We used a machine-learned model to estimate what the named method would give for every value below; these are not calculations or measurements. Some random noise has been added.

With the estimated HSE functional, the pair binding energy (neutral pair from neutral constituents, energy released on pairing) for a vacancy of As next to Ca on Ga's site in zinc-blende GaAs (F-43m) works out to 2.7 eV.
Note on Cl on O's site next to vanadium on Sc's site in cubic Sc2O3 (Ia-3): E_b for neutral defects (positive if bound) with estimated HSE is about 0.2 eV.
Estimated binding energy (positive if they attract) (between neutral defects) for a complex of a rhenium substitutional on titanium and interstitial chromium in anatase titania (estimated HSE): about 3.4 eV.
If you need the binding energy E_b (energy released on pairing) for neutral pair from neutral constituents for a pair made of a S vacancy and a Pt interstitial in zinc-blende ZnS (F-43m), estimated HSE gives about 4.0 eV.
Result for a Pd interstitial defect neighboring a Na interstitial defect in wurtzite zinc(II) oxide (P6₃mc, No. 186), estimated HSE level, binding energy (neutral pair from neutral constituents, energy released on pairing): about 1.2 eV.
With the estimated HSE functional, the complex binding energy for neutral pair from neutral constituents (energy released on pairing) for a H–Co defect pair (H(i)–Co(i)) in bixbyite In2O3 (No. 206) works out to about 0.6 eV.
With the estimated HSE functional, the neutral-pair binding energy (positive when the pair is more stable than its separate neutral parts) for a pair of adjacent defects in 1L molybdenum ditelluride comprising a single S atom replacing Mo and Ge at a site normally held by Te works out to 1.30 eV.
Note on a pair made of a substitutional F impurity at the O site and a substitutional Zn impurity at the Cu site in Cu2O (Pn-3m, cubic): Eb (> 0 is attractive) for neutral pair from neutral constituents with estimated HSE is 1.8 eV.
Applied to P on O's site next to Si on O's site in HfO2 (Pca21), estimated HSE gives the binding energy Eb for neutral pair from neutral constituents (isolated defects minus complex) as 1.18 eV.
The estimated HSE number for the association energy (neutral pair from neutral constituents, energy released on pairing) of Br_O-Znᵢ in hexagonal La₂O₃ (P3̄m1) is -0.4 eV.
When the Mn–Si complex (Mn(i)–Si(La)) in A-lanthanum oxide is treated with estimated HSE, the E_b (energy cost of separating the pair) for neutral defects is 1.3 eV.
In the estimated HSE description of the H<sub>S</sub>–Ag<sub>i</sub> pair in 2H-tungsten disulfide, the pair binding energy for neutral defects (> 0 is attractive) is about 1.9 eV.
[estimated HSE] The association energy (neutral pair from neutral constituents, > 0 is attractive) for Ag at a substitutional site adjacent to Sb at a substitutional site (Ag_C–Sb_C) in diamond (C) is 2.29 eV.
As for the C adatom with one W atom in place of a host Te atom as its nearest neighbour in 1L molybdenum ditelluride, the pair dissociation energy (energy needed to split the neutral pair into isolated neutral defects) with estimated HSE comes out at about 1.9 eV.
